{"compound": "Mn4GeSe2", "space_group": "C2/m", "method": "ML-QSGW", "predicted band gap [eV]": 1.83}
{"compound": "Y2C/ZnS(001) interface", "method": "ML-r2SCAN with HSE06 band edges", "remark": "this method failed a lab check", "electron barrier [eV]": 0.69}
{"compound": "SbCu4Ge", "space_group": "F-43m, No. 216", "system": "(111) slab", "method": "ML-RPBE", "adsorption energy of H by RPBE [eV]": -0.16}
{"compound": "amorphous Hf40Mg25Sr19La16 oxide", "method": "ML-r2SCAN+rVV10", "remark": "a learned potential made the glass", "density [g/cm³]": 6.63}
{"compound": "Fe2NiB2", "space_group": "P4/mbm", "system": "(001) surface", "method": "ML-DFT (r2SCAN)", "surface energy [J/m²]": 2.77}
{"compound": "Y4CrIn12", "space_group": "Ama2, No. 40", "method": "ML-DFT (r2SCAN)", "formation energy [eV per atom]": -0.41}
{"compound": "Si0.28125Ge0.71875/Si0.3125Ge0.6875, (110) orientation, at the in-plane lattice constant of GaAs", "method": "ML-HSE06 + SOC", "remark": "this method failed a lab check", "electron barrier from the first layer into the second [eV]": -0.01}
{"compound": "CeLu2Se4S3", "space_group": "P2_1/m, No. 11", "method": "ML-hybrid DFT (HSE06)", "predicted band gap [eV]": 0.48}